Learned estimates of DFT results for real and hypothetical materials (not first-principles results).

Crystal & Space group & Method & Separation between the lowest conduction band and the next one of the same spin [eV] \\
\hline
C14H28CoK2Se20 & P-1 & ML-r2SCAN+U+rVV10 & 0.35 \\
Co3 Ge2 K1 O9 & P6$_3$/mmc & ML-r2SCAN+U & 0.01 \\
Br8 Na1 Pu1 Sn2 & P$\bar{1}$ & ML-r2SCAN+rVV10 & 0.04 \\
Ba1 Co1 Dy2 O5 & Pnma & ML-r2SCAN+U & 0.01 \\